These calculated values have been blurred a little, so none is exact.

In the approximate r2SCAN+rVV10 with HSE06 band edges description of orthorhombic Ag2GeS3(100) on top of monoclinic ZrO2(11-1), the valence offset (film less substrate) is about 2.23 eV.
If approximate HSE is used for Sn on Si's site next to a vacancy of O in alpha-quartz SiO2 (P3221), the resulting binding energy (positive if they attract) (between neutral defects) is about 1.9 eV.
Checked the approximate HSE06 + SOC segregation energy from the bulk for Ga for Ge in the film (site 6, with 3 Ti, 1 Ge and 2 Si as neighbours) at a contact of amorphous Ti0.33(Si,Ge)0.67 on Si0.5Ge0.5, sample 3 and got -1.11 eV.
For C2/c Cu6Sn5(001) on Fd-3m YRh2(110), the work of separation expected from approximate r2SCAN+rVV10 is 2.74 J/m².
With exchange and correlation described by approximate HSE, the migration barrier (along [0 0 1]) for interstitial hydrogen diffusion in α-quartz silicon dioxide (No. 154, charge state -1) is about 0.33 eV.
For a vertical GaS/Mo0.25W0.75Se2 heterostructure of monolayers (remark: this method failed a lab check: barrier for holes), the hole barrier from the lower sheet into the upper expected from approximate r2SCAN+rVV10 with HSE06 band edges is 1.52 eV.
Our approximate HSE estimate of the migration barrier (in all three dimensions) for interstitial lanthanum diffusion in zinc-blende gallium(III) arsenide (No. 216, charge state +3) is 1.59 eV.
System: hexagonal V2GaC(0001) covered by hexagonal Zr(0001); functional: approximate r2SCAN+rVV10; work of separation: about 4.6 J/m².
For the tin–vacancy pair moving on the nickel sublattice in fcc nickel (No. 225), we find the approximate r²SCAN vacancy formation energy to be about 2.14 eV.
What does approximate HSE give for the binding energy (positive if they attract) (Cl_C(+3) + v_C(+1) → Cl_C–v_C(+4)) of the carbon vacancy paired with chlorine incorporated on the carbon sublattice in 4H-silicon carbide (No. 186) (remark: Cl_C–v_C(+4) may not be converged)? 0.1 eV.
For the energy relative to the main interface site (in place of N, in the interior of AlN) for oxygen occupying the nitrogen site at the boundary between the AlN layer and the underlying GaN(0001) (2.85×10¹⁴ cm⁻²), the approximate HSE value is about 0.44 eV.
For the hole barrier of tetragonal Si3Ge(112) [diamond structure (110)] contacted by tetragonal Pd4Se(110) (remark: this method failed a lab check: a barrier's change between two metals on one substrate), approximate r2SCAN+rVV10 with HSE06 band edges yields about 0.49 eV.
Within the approximate HSE06 + SOC approximation, the segregation energy from the bulk for the Ga-for-Si substitution at plane 4, site 4 (4-fold coordinated by Si) in a-Ti0.50Si0.50-on-Si contact sample 9 takes the value about -1.06 eV.
Q: What is the approximate r2SCAN (VASP, unrelaxed) shift of the electron barrier for the Se dopant occupying Si site 2 in plane 1 of an amorphous Ti0.50Si0.50 contact to Si (2 Ti and 3 Si nearest neighbors, sample 13)? A: about -0.10 eV.
Approximate r2SCAN+rVV10 with HSE06 band edges puts the conduction offset (film less substrate) for orthorhombic MgTe2O5(010) on top of tetragonal Ba2PbO4(112) at 2.04 eV.
